Ba2SrAl in P4/mmm, Al migration by the vacancy mechanism, path: the easiest; ML-r²SCAN on a learned potential's paths; E$_{mig}$: 1.1 eV